ML-r²SCAN gives Rb8ZrAs2P2 (Fd-3m) an IR intensity summed over all modes of 2472 km/mol. ML-r²SCAN predicts that BaRa2Si6As4O9 (Cm) has an IR intensity summed over all modes of 15212 km/mol. ML-r²SCAN predicts that ZnIn2GeSb4 (I-42m) has an IR intensity summed over all modes of 825 km/mol. ML-PBEsol+U gives zinc orthosilicate (Zn2SiO4) (Pmc21) an IR intensity summed over all modes of 4029 km/mol. ML-r²SCAN predicts that BaSrMg2Be4MoO11 (F-43m) has an IR intensity summed over all modes of 18003 km/mol. ML-r2SCAN+U and HSE06 predicts that 8H hexagonal perovskite Ba2CrTaO6 has an IR intensity summed over all modes of 11936 km/mol. ML-r2SCAN+U and HSE06 gives Ba3Al3VAs2O12 (P21212) an IR intensity summed over all modes of 13772 km/mol. ML-r²SCAN gives Sr4SiN4 (P21/c) an IR intensity summed over all modes of 8896 km/mol. ML-r²SCAN predicts that Li3In(PS4)2 (C2/m) has an IR intensity summed over all modes of 5793 km/mol. ML-r2SCAN+U and HSE06 gives Hf6Cr3Mo2F37 (I4mm) an IR intensity summed over all modes of 16230 km/mol. ML-r²SCAN gives Sr2Lu2O5 (P-1) an IR intensity summed over all modes of 6402 km/mol. ML-r²SCAN gives K4IrPtC4 (C2/m) an IR intensity summed over all modes of 1119 km/mol.